Estimates, from a fitted model

The reference value for the ML-estimated volume per atom of PdCeSi is 20.9 Å^3.